Estimated by a model fitted to DFT

BaCu$_2$S$_2$ (100) (Pnma)/LaOF (101) (P4/nmm) stack / estimated r²SCAN+rVV10 / work of separation 0.93 J/m²
ThN (100) (Fm$\bar{3}$m)/CaAg (001) (Cmcm) stack / estimated r²SCAN+rVV10 / work of separation 1.32 J/m²
Cu(111) on Y2Si2O7(110) (thortveitite structure) / estimated r²SCAN+rVV10 (remark: this method failed a lab check: a work of adhesion's change between two substrates) / work of separation 0.96 J/m²
K(110) on Al2O3(01−12) (corundum structure) / estimated r²SCAN+rVV10 (remark: this method failed a lab check: a work of adhesion's change between two substrates) / work of separation 0.46 J/m²